## rhombohedral Gd2Fe17C3 (gadolinium iron carbide) in No. 166, neutral Gd-site vacancy (V_Gd), gadolinium-rich environment
ML-DFT (r2SCAN) results
defect formation enthalpy ΔH_f: 3.49 eV

## Nb2Se deposited on β-Ga2O3(001)
ML-DFT (r2SCAN) results
interface energy E_int: -0.44 J/m²

## orthorhombic BaSiN2 in No. 64
ML-DFT (r2SCAN) results
remark: without LO-TO splitting
highest optical phonon frequency at Γ: 1011 cm^-1

## Ru(10-11)–monolayer PbI2 interface
ML-r2SCAN+rVV10 with HSE06 band edges results
remark: this method failed a lab check
n-type Schottky barrier height: 0.38 eV